Crystal  Functional  Work per unit area to rigidly separate the interface [J m-2]
ML h-BN supported on Sn (101)  ML-r²SCAN+rVV10  0.3
ML ZrS₂ supported on NbS₂  ML-r²SCAN+rVV10  0.3
ML SnSe supported on Ta₂Se  ML-r²SCAN+rVV10  0.4
ML SnS supported on ZrC (100)  ML-r²SCAN+rVV10  0.9
ML GaSe supported on ZrSiSe  ML-r²SCAN+rVV10  0.3
ML HfS₂ supported on CoSi₂ (111)  ML-r²SCAN+rVV10  0.4
ML SnSe supported on Sb (01-12)  ML-r²SCAN+rVV10  0.5
ML WSi₂N₄ supported on IrO₂ (110)  ML-r²SCAN+rVV10  0.5